Estimates, from a fitted model

For each compound: ML-estimated bandgap [eV]; ML-estimated bulk modulus K [GPa]; ML-estimated thermal conductivity [W/(m K)]; ML-estimated atomic volume [Å³]; ML-estimated melting temperature [K]
GaSrNaS₃ | 3.60, 38, 1.60, 24, 1222
As₂S₀.₆Se₂.₄ | 1.92, 16, 1.20, 25, 615
Br3KO13V2 | 2.40, 24, 1.27, 15.3, 595
Ag₂CdGe₀.₂Sn₀.₈Se₄ | 1.13, 47, 0.63, 27, 1063
Ca2Cd0.9Be0.1As2 | 1.40, 52, 1.39, 25, 1476
Ge0.42Sn0.58Bi2Te4 | 0.19, 36, 0.63, 32, 817
Ni₂SmBr₇ | 2.67, 19, 0.96, 28, 881
Na3SBrO4 | 6.20, 34, 1.46, 16.0, 1001
ScErO₃ | 5.87, 180, 2.78, 12.2, 2398
RbPS₂H₈ | 5.09, 8, 1.63, 15.2, 388
Si₀.₇₅Ge₀.₂₅C | 2.87, 220, 129, 10.8, 2501
Sr2Ca2P2O | 1.80, 61, 1.69, 24, 1779
Na₁.₉Li₀.₁WO₄ | 4.93, 50, 2.50, 13.7, 1054
Yb2W3O12 | 4.10, 90, 3.44, 13.6, 1707
Cd₀.₈₁Ga₀.₁₉O | 2.49, 150, 4.55, 12.6, 1591
KNa2I3O9 | 4.27, 29, 1.00, 16.3, 730
Cu₇TlBaS₆ | 1.08, 57, 1.20, 18.3, 1159
Nb₂Rb₃AsS₁₁ | 2.04, 19, 0.89, 26, 927
Ga3AsO3 | 2.10, 90, 4.26, 15.6, 1576
NiIn₂Se₄ | 0.97, 36, 2.41, 25, 1171
GdLi₀.₀₂Mo₄Na₄.₉₈O₁₆ | 3.46, 54, 1.85, 14.7, 1160
HgK₂Se₂ | 2.38, 20, 0.87, 32, 923
La₃InGe₀.₅S₅.₂₅Se₁.₇₅ | 2.34, 58, 0.85, 25, 1503
Os₂Nb₃KO₁₂ | 1.50, 110, 2.65, 13.6, 1507
CsAsO2 | 4.01, 20, 1.27, 22, 845
RbBiSeS | 1.11, 37, 0.66, 30, 1073
CrEu₂BO₆ | 2.22, 170, 5.6, 10.9, 1974
BaCo₀.₉₅Ni₀.₀₅S₂ | 0.87, 50, 1.19, 23, 1545
BaY₀.₂La₁.₈ZnO₅ | 4.72, 110, 1.65, 15.2, 1972
InTi₂KO₆ | 3.40, 120, 2.87, 12.6, 1673
Cs₃.₉Na₀.₁HgSe₄HO₀.₅ | 1.73, 15, 0.332, 35, 741
Tl₂O₄SiBa | 3.50, 44, 1.12, 18.3, 1213